Values estimated by a neural network for known or invented materials.

According to ML-r²SCAN on a learned potential's paths, Pd migration by the vacancy mechanism in V3Cu5Pd7 (Fm-3m) (path: the easiest) has a migration energy barrier of 1.02 eV.
At the ML-r²SCAN on a learned potential's paths level, Bᵢ migration in Co₈ZnBe₇B₈ (R-3m) (path: the easiest) shows a migration energy barrier of 1.28 eV.
According to ML-r²SCAN on a learned potential's paths, Oᵢ migration in iron orthosilicate (Fddd) (ion charge: 2, path: the easiest) has a migration energy barrier of 0.63 eV.
At the ML-r²SCAN on a learned potential's paths level, Si vacancy migration in C40 titanium disilicide (path: the easiest) shows a migration energy barrier of 0.33 eV.
At the ML-r²SCAN on a learned potential's paths level, Rbᵢ migration in ordered RbAl₀.₅Ga₀.₅As₂O₇ (P-1) (ion charge: 2, path: the easiest) shows a migration energy barrier of 0.75 eV.
According to ML-r²SCAN on a learned potential's paths, B vacancy migration in TlZr₂B₃ (P-3m1) (path: the easiest) has a migration energy barrier of 1.93 eV.
At the ML-r²SCAN on a learned potential's paths level, Sn migration by the vacancy mechanism in Y6Zn2Sn (Immm) (path: the easiest) shows a migration energy barrier of 2.14 eV.
At the ML-r²SCAN on a learned potential's paths level, Sr vacancy migration in SrB₉N (R-3m) (ion charge: 2, path: the easiest) shows a migration energy barrier of 2.44 eV.
At the ML-r²SCAN on a learned potential's paths level, Siᵢ migration in CaOSi₃ (I4mm) (path: the easiest) shows a migration energy barrier of 0.34 eV.
At the ML-HSE06 on a learned potential's paths level, U migration by the vacancy mechanism in Pb2CuUS5 (Cmc21) (charge: 2, path: the easiest) shows a migration energy barrier of 1.79 eV.
According to ML-r²SCAN+rVV10 on a learned potential's paths, Baᵢ migration in Bi₂Mn₂Ba (P-3m1) (ion charge: 2, path: the easiest) has a migration energy barrier of 0.71 eV.
According to ML-r²SCAN on a learned potential's paths, Geᵢ migration in NiHfGe (Pnma) (path: the easiest) has a migration energy barrier of 1.02 eV.
At the ML-r²SCAN+rVV10 on a learned potential's paths level, F vacancy migration in LiGeF₃ (R3m) (ion charge: -1, path: the easiest) shows a migration energy barrier of 0.20 eV.
According to ML-r²SCAN on a learned potential's paths, Teᵢ migration in ordered Cd₀.₅Zn₀.₅Te (Pmc2₁) (path: the easiest) has a migration energy barrier of 0.20 eV.
At the ML-HSE06 on a learned potential's paths level, Si migration by the interstitial mechanism in Si6Pt4Se2S11 (R-3) (charge: 1, path: the easiest) shows a migration energy barrier of 1.25 eV.
At the ML-r²SCAN on a learned potential's paths level, Pb vacancy migration in HfPb₂O₄ (Pbam) (ion charge: 2, path: the easiest) shows a migration energy barrier of 0.96 eV.